# Machine-learning estimates

compound	space group	theory	rms band velocity at the Fermi level [×10⁵ m/s]
orthorhombic Hf3SeGe2In2Al	Amm2	ML-r2SCAN	4.23
monoclinic Ba7TiAu4	Cm	ML-r2SCAN	1.97
cubic Co4PdS	Fd-3m	ML-r2SCAN	2.35
tetragonal LaTaCo2	P4/mmm	ML-r2SCAN	4.17